Estimates for ideal, clean interfaces

1. Cu(001) on Ta2C(0001) (anti-CdI2 structure): ML-predicted r2SCAN+rVV10 (remark: this method has passed no lab check, and failed one on pairs that react) work of separation W_sep 4.7 J m⁻²
2. Pd(100) [Fm-3m]/Bi2O2Se(112) [I4/mmm] stack: ML-predicted r2SCAN+rVV10 (remark: this method failed a lab check: work of separation) work of separation W_sep 1.8 J m⁻²
3. Rh(100) [Fm-3m]/SnF4(001) [I4/mmm] stack: ML-predicted r2SCAN+rVV10 (remark: this method failed a lab check: work of separation) work of separation W_sep 0.5 J m⁻²
4. Lu(10-10) [P63/mmc]/VH2(111) [Fm-3m] stack: ML-predicted r2SCAN+rVV10 work of separation W_sep 2.5 J m⁻²
5. Pt2Si3(10-10) [P63/mmc]/Ge(100) [Fd-3m] stack: ML-predicted r2SCAN+rVV10 (remark: this method failed a lab check: work of separation) work of separation W_sep 1.9 J m⁻²
6. P63/mmc Re(10-10) on I4/mmm Na4OI2(001): ML-predicted r2SCAN+rVV10 (remark: this method failed a lab check: work of separation) work of separation W_sep 0.7 J m⁻²
7. Hf(10-10) [P63/mmc]/Ir3Si(001) [I4/mcm] stack: ML-predicted r2SCAN+rVV10 work of separation W_sep 6 J m⁻²
8. ZrRh3(100) [Pm-3m]/Cr3C2(001) [Pnma] stack: ML-predicted r2SCAN+rVV10 work of separation W_sep 5.5 J m⁻²
9. Fm-3m PrH2(110) on P4/nmm AgLaOS(001): ML-predicted r2SCAN+rVV10 (remark: this method failed a lab check: work of separation) work of separation W_sep 1.8 J m⁻²
10. Pm-3m YPd3(110) on P6/mmm LaGa2(10-12): ML-predicted r2SCAN+rVV10 work of separation W_sep 3.1 J m⁻²
11. ZrGe(001) [Pnma]/CaZn2P2(0001) [P-3m1] stack: ML-predicted r2SCAN+rVV10 (remark: this method failed a lab check: work of separation) work of separation W_sep 1.7 J m⁻²
12. FeRh(110) [Pm-3m]/CaSnO3(010) [Pnma] stack: ML-predicted r2SCAN+rVV10 (remark: this method failed a lab check: work of separation) work of separation W_sep 2.5 J m⁻²
13. TaB2(0001) [P6/mmm]/InSb(111)A [F-43m] stack: ML-predicted r2SCAN+rVV10 (remark: this method failed a lab check: work of separation) work of separation W_sep 2.9 J m⁻²
14. BaMoO3(111) [Pm-3m]/Cu2SnTe3(121) [Imm2] stack: ML-predicted r2SCAN+rVV10 work of separation W_sep 1.9 J m⁻²
15. CuAl2(101) [I4/mcm]/Na2S(111) [Fm-3m] stack: ML-predicted r2SCAN+rVV10 (remark: this method failed a lab check: work of separation) work of separation W_sep 0.5 J m⁻²
16. BiO2(111) [C2/c]/YCuS2(100) [Pnma] stack: ML-predicted r2SCAN+rVV10 work of separation W_sep 1.7 J m⁻²
17. SrCl2(111) [Fm-3m]/Na3P(0001) [P63/mmc] stack: ML-predicted r2SCAN+rVV10 work of separation W_sep 0.4 J m⁻²
18. NbIr(100) [P4/mmm]/KDyS2(10-14) [R-3m] stack: ML-predicted r2SCAN+rVV10 (remark: this method failed a lab check: work of separation) work of separation W_sep 1.8 J m⁻²
19. Mg(10-10) [P63/mmc]/Ca4P2O(001) [I4/mmm] stack: ML-predicted r2SCAN+rVV10 (remark: this method failed a lab check: work of separation) work of separation W_sep 0.8 J m⁻²
20. TmTl(111) [Pm-3m]/BaAg2(011) [Imma] stack: ML-predicted r2SCAN+rVV10 work of separation W_sep 1.4 J m⁻²
21. P4/mmm TiAl(101) on Pnma Sr2Ge(001): ML-predicted r2SCAN+rVV10 (remark: this method failed a lab check: work of separation) work of separation W_sep 1.5 J m⁻²
22. Fm-3m Ag(111) on Pna21 CdP2(010): ML-predicted r2SCAN+rVV10 (remark: this method failed a lab check: work of separation) work of separation W_sep 1 J m⁻²
23. Ni3Si(111) [Pm-3m]/TmAu(111) [Pm-3m] stack: ML-predicted r2SCAN+rVV10 work of separation W_sep 3.2 J m⁻²
24. film of Zr(0001) on rutile-type IrO2(110): ML-predicted r2SCAN+rVV10 (remark: this method has passed no lab check, and failed one on pairs that react) work of separation W_sep 6.1 J m⁻²